A fitted model's guesses for possibly hypothetical materials

| Compound | Symmetry | Case | Functional | Monoisotopic lattice thermal conductivity [W/m-K] |
|---|---|---|---|---|
| monoclinic Gd2Sn2O7 | C2/m | 300 K | ML-r²SCAN | 4.4 |